Estimates for ideal, clean interfaces

{"compound": "Mo3Si(110) [Pm-3n] on a ZrO2(111) [Fm-3m] substrate", "method": "ML-estimated r2SCAN+rVV10", "remark": "this method failed a lab check: work of separation", "work of separation [J/m²]": 1.7}
{"compound": "Ta2Si(101) [I4/mcm] on a NbAu2(10-10) [P6/mmm] substrate", "method": "ML-estimated r2SCAN+rVV10", "work of separation [J/m²]": 4.6}
{"compound": "HfTe2(0001) [P-3m1] on a PdGa(100) [P2_13] substrate", "method": "ML-estimated r2SCAN+rVV10", "work of separation [J/m²]": 0.8}
{"compound": "TiSi2(021) [Cmcm] on a Cu(111) [Fm-3m] substrate", "method": "ML-estimated r2SCAN+rVV10", "work of separation [J/m²]": 2.9}